A fitted model's guesses (not calculations):

With ML-HSE, we obtain for a-Al$_{0.5}$Si$_{0.5}$O$_{1.38}$N$_{0.24}$ (remark: a learned potential made the glass) a predicted band gap (tail states included) of 4.7 eV.